Calculated results with some random noise added

* aluminum nitride, defect pair of a C dopant on a N site and a Ti dopant on an Al site: approximate HSE (0/-1) defect level above the top of the valence band 4.47 eV
* InGaAs2 [P-4m2], Zr_{i} diffusion, ordered zinc-blende, charge state +2: approximate HSE migration energy in the (0 0 1) plane 0.78 eV
* zirconium orthosilicate [I4_1/amd], defect pair of a F dopant on an O site and a N dopant on an O site: approximate HSE pair binding energy (positive if bound) for EF = Ev + Eg/2 0.89 eV
* 4H-SiC [P63mc], B on C's site next to B on Si's site: approximate HSE pair binding energy (positive if bound) for n-type limit, EF = Ec -0.69 eV
* m-hafnium dioxide, defect pair of a F dopant on an O site and an In dopant on a Hf site: approximate HSE (+1/0) defect level above the top of the valence band 0.12 eV
* cadmium telluride, Be_{i} diffusion, charge state +2: approximate r²SCAN migration energy (Em) for three-dimensional transport 0.41 eV
* alpha-aluminium oxide [R-3c], defect pair of a C dopant on an Al site and an Y dopant on an Al site: approximate HSE (+1/0) defect level above the top of the valence band 4.92 eV
* cobalt disilicide [Fm-3m], C_{i} diffusion, fluorite-type: approximate r²SCAN (remark: The final single points moved r2SCAN's barrier by -0.31 eV, so it depends on the k-points, or on which electronic state a run finds; In r2SCAN a form with the displaced host atom further from the guest, or the host further rearranged, lies up to 0.5 eV below the lowest compact form) energy barrier for migration in at least the [0 1 1] direction 1.11 eV
* cubic calcium fluoride, defect pair of H in an interstitial position and H in an interstitial position: approximate HSE pair binding energy (positive if bound) for n-type limit, EF = Ec -0.46 eV
* LaAlO3 [R-3c], Ag migration by the interstitial mechanism, rhombohedral, charge +2, unpaired electrons: 1: approximate r²SCAN migration energy (Em) for three-dimensional transport 2.23 eV
* gallium(III) nitride, defect pair of a B dopant on a Ga site and a N-site vacancy: approximate HSE pair binding energy (positive if bound) for B_{Ga}^× + V_{N}^••• ⇌ (B_{Ga}–V_{N})^••• 1.28 eV
* zinc telluride, defect pair of H in an interstitial position and H in an interstitial position: approximate HSE pair binding energy (positive if bound) for p-type limit, EF = Ev 0.22 eV
* indium sesquioxide [Ia-3], W_{i} diffusion, bixbyite, charge state +4: approximate r²SCAN (remark: In r2SCAN a form with the displaced host atom further from the guest, or the host further rearranged, lies up to 1.2 eV below the lowest compact form; If the spin changes on the way, to 2 unpaired electrons, the barrier in r2SCAN could be as low as 1.58 eV; If the spin changes on the way, to 2 unpaired electrons, the barrier in HSE06 could be as low as 1.50 eV) migration energy (Em) for three-dimensional transport 1.89 eV
* magnesia, defect pair of a Sc dopant on a Mg site and a Sc dopant on a Mg site: approximate HSE pair binding energy (positive if bound) for n-type limit, EF = Ec 0.98 eV
* IGZO [P2/m], Hf_{i} diffusion, ordered crystalline, charge state +4: approximate r²SCAN (remark: In r2SCAN a form with the displaced host atom further from the guest, or the host further rearranged, lies up to 0.9 eV below the lowest compact form) migration energy (Em) parallel to [0 1 0] 1.94 eV
* indium(III) phosphide, diffusion of In-site Al via In vacancies, charge state -3: approximate r²SCAN migration energy (Em) for three-dimensional transport 1.79 eV
* beta-gallia, defect pair of a Si dopant on a Ga site and a Zn dopant on a Ga site: approximate HSE pair binding energy (positive if bound) for neutral defects 4.44 eV
* hexagonal La2O3 [P-3m1], Hf on La's site next to a vacancy of O: approximate HSE (remark: a level of v_O(-1) may be missing) pair binding energy (positive if bound) for Hf_{La}′ + V_{O}′ ⇌ (Hf_{La}–V_{O})′′ 0.19 eV
* germanium, defect pair of a substitutional Bi atom and a substitutional C atom: approximate HSE pair binding energy (positive if bound) for Bi_{Ge}^• + C_{Ge}^× + 2 e⁻ ⇌ (Bi_{Ge}–C_{Ge})′ 0.7 eV
* silicon, diffusion of Si-site As via Si vacancies, charge state -1, unpaired electrons: 2: approximate r²SCAN (remark: If the spin changes on the way, to 0 unpaired electrons, the barrier in r2SCAN could be as low as 1.15 eV; If the spin changes on the way, to 0 unpaired electrons, the barrier in HSE06 could be as low as 1.19 eV) migration energy (Em) for three-dimensional transport 1.45 eV
* zircon-type hafnium orthosilicate, defect pair of a Ti dopant on a Hf site and an Y dopant on a Hf site: approximate HSE pair binding energy (positive if bound) for Ti_{Hf}^• + Y_{Hf}^× ⇌ (Ti_{Hf}–Y_{Hf})^• 0.32 eV
* β-silicon nitride, defect pair of a C dopant on a N site and a C dopant on a Si site: approximate HSE pair binding energy (positive if bound) for C_{N}^• + C_{Si}^• + h⁺ ⇌ (C_{N}–C_{Si})^••• 0.48 eV
* α-quartz SiO2 [P3221], C on Si's site: approximate HSE (remark: some electrons of C_Si(-2) may be the host's own; the host may rearrange around C_Si(-2)) (0/-2) defect level above the top of the valence band 7.39 eV
* carbon [Fd-3m], defect pair of a substitutional Be atom and a C interstitial: approximate HSE (remark: Be_C–C_i(0) has rearranged away from the named sites) (0/-2) defect level above the top of the valence band 4.48 eV
* platinum, He_{i} diffusion: approximate r²SCAN migration energy (Em) for three-dimensional transport 0.32 eV
* zinc(II) selenide, N_{i} diffusion, charge state 0, unpaired electrons: 1: approximate r²SCAN migration energy (Em) for three-dimensional transport 1.06 eV
* HZO [Pc], defect pair of a La dopant on a Hf site and a W dopant on a Hf site, chemically ordered alloy: approximate HSE pair binding energy (positive if bound) for EF = Ev + Eg/2 0.88 eV
* gallium(III) arsenide, defect pair of a B dopant on a Ga site and a Ga antisite on the As site: approximate HSE (remark: B_Ga–Ga_As can rearrange into a lower defect) pair binding energy (positive if bound) for B_{Ga}^× + Ga_{As}^• ⇌ (B_{Ga}–Ga_{As})^• 0.65 eV
* alpha-stannous oxide, defect pair of a K dopant on a Sn site and H in an interstitial position: approximate HSE pair binding energy (positive if bound) for p-type limit, EF = Ev 0.41 eV
* rutile SnO2 [P42/mnm], Ta on Sn's site next to a vacancy of Sn: approximate HSE (remark: the host may rearrange around Ta_Sn–v_Sn(0); Ta_Sn–v_Sn can rearrange into a lower defect) (0/-2) defect level below the bottom of the conduction band 0.98 eV
* yttrium aluminum garnet [Ia-3d], interstitial vanadium diffusion, garnet, charge state +4, unpaired electrons: 1: approximate HSE (remark: In r2SCAN a form with the displaced host atom further from the guest, or the host further rearranged, lies up to 0.2 eV below the lowest compact form) migration energy (Em) for three-dimensional transport 1.07 eV
* gallium(III) phosphide, gallium–phosphorus divacancy: approximate HSE (remark: the host may rearrange around v_Ga–v_P(-4)) (-3/-4) defect level above the top of the valence band 2.13 eV